Predictions of a model fitted to DFT for real and hypothetical materials (not simulated directly).

We ran ML-r2SCAN+rVV10 with HSE06 band edges on monolayer PdS2 on Ag(100) (remark: this method failed a lab check) and found that its Schottky barrier height for electrons is 0.45 eV.

We ran ML-r2SCAN+rVV10 with HSE06 band edges on 1L-PtS2 supported on TiS2 (remark: this method failed a lab check) and found that its Schottky barrier height for electrons is 1.56 eV.

We ran ML-r2SCAN+rVV10 with HSE06 band edges on monolayer α-In2Se3 (octahedral In down) on Pd(100) (remark: this method failed a lab check) and found that its Schottky barrier height for electrons is -0.15 eV.

When 1L-PbI2 supported on Pb(110) is calculated with ML-r2SCAN+rVV10 with HSE06 band edges (remark: this method failed a lab check), the Schottky barrier height for electrons is -0.28 eV.

We ran ML-r2SCAN+rVV10 with HSE06 band edges on 1L-ZrSe2 supported on Re(0001) (remark: this method failed a lab check) and found that its Schottky barrier height for electrons is 0.30 eV.

We ran ML-r2SCAN+rVV10 with HSE06 band edges on monolayer HfSe2 on NbSe2 (remark: this method failed a lab check) and found that its Schottky barrier height for electrons is 0.88 eV.

We ran ML-r2SCAN+rVV10 with HSE06 band edges on monolayer α-In2Se3 (tetrahedral In down) on Fe(110) (remark: this method failed a lab check) and found that its Schottky barrier height for electrons is 0.36 eV.

When 1L-HfSe2 supported on Pd(100) is calculated with ML-r2SCAN+rVV10 with HSE06 band edges (remark: this method failed a lab check), the Schottky barrier height for electrons is 0.39 eV.

We ran ML-r2SCAN+rVV10 with HSE06 band edges on 1L-MoSe2 supported on VTe2 (remark: this method failed a lab check) and found that its Schottky barrier height for electrons is 1.03 eV.

When monolayer ZrSe2 on IrO2(110) is calculated with ML-r2SCAN+rVV10 with HSE06 band edges (remark: this method failed a lab check), the Schottky barrier height for electrons is 0.71 eV.

When monolayer α-In2Se3 (octahedral In down) on As(01-12) is calculated with ML-r2SCAN+rVV10 with HSE06 band edges (remark: this method failed a lab check), the Schottky barrier height for electrons is -0.33 eV.

We ran ML-r2SCAN+rVV10 with HSE06 band edges on 1L-MoSSe (Se side down) supported on Sb(0001) (remark: this method failed a lab check) and found that its Schottky barrier height for electrons is 0.51 eV.

When 1L-WSe2 supported on Sb(0001) is calculated with ML-r2SCAN+rVV10 with HSE06 band edges (remark: this method failed a lab check), the Schottky barrier height for electrons is 0.60 eV.

When monolayer MoSSe (S side down) on Al(100) is calculated with ML-r2SCAN+rVV10 with HSE06 band edges (remark: this method failed a lab check), the Schottky barrier height for electrons is 0.39 eV.

When monolayer MoTe2 on Au(100) is calculated with ML-r2SCAN+rVV10 with HSE06 band edges (remark: this method failed a lab check), the Schottky barrier height for electrons is 0.65 eV.

When monolayer BiOCl on Pt(110) is calculated with ML-r2SCAN+rVV10 with HSE06 band edges (remark: this method failed a lab check), the Schottky barrier height for electrons is 0.00 eV.

We ran ML-r2SCAN+rVV10 with HSE06 band edges on 1L-SnSe2 supported on Pd(110) (remark: this method failed a lab check) and found that its Schottky barrier height for electrons is 0.18 eV.

We ran ML-r2SCAN+rVV10 with HSE06 band edges on 1L-SnSe supported on Ni(111) (remark: this method failed a lab check) and found that its Schottky barrier height for electrons is 0.59 eV.

We ran ML-r2SCAN+rVV10 with HSE06 band edges on 1L-SnSe2 supported on TiTe2 (remark: this method failed a lab check) and found that its Schottky barrier height for electrons is 0.21 eV.

We ran ML-r2SCAN+rVV10 with HSE06 band edges on 1L-PtTe2 supported on Ni(111) (remark: this method failed a lab check) and found that its Schottky barrier height for electrons is 1.00 eV.

When 1L-Bi2Te3 supported on Sb(01-12) is calculated with ML-r2SCAN+rVV10 with HSE06 band edges (remark: this method failed a lab check), the Schottky barrier height for electrons is -0.62 eV.

When 1L-BiOCl supported on Ru(10-10) is calculated with ML-r2SCAN+rVV10 with HSE06 band edges (remark: this method failed a lab check), the Schottky barrier height for electrons is -0.29 eV.

We ran ML-r2SCAN+rVV10 with HSE06 band edges on 1L-WSi2N4 supported on Rh(110) (remark: this method failed a lab check) and found that its Schottky barrier height for electrons is 0.72 eV.

We ran ML-r2SCAN+rVV10 with HSE06 band edges on 1L-SnS supported on Al(111) (remark: this method failed a lab check) and found that its Schottky barrier height for electrons is 0.84 eV.